Machine-learning estimates for possibly hypothetical materials:

compound & space group & functional & remark & result \\
\hline
LaNi3 in contact with AlGaSb2(110) & - & ML-DFT (r2SCAN) & - & γ_int -0.7 J m⁻² \\
cubic ZrCoBi(100) covered by orthorhombic ThS2(100) & - & ML-r²SCAN+rVV10 & this method failed a lab check & work of interfacial separation 1.5 J m⁻² \\
Mg8AgLa2LiS12 & No. 10 & ML-DFT (r2SCAN) & - & E_f -1.7 eV/atom \\
Y4I9Cl3 & No. 14 & ML-r²SCAN+rVV10 & - & modulus of rigidity 7 GPa \\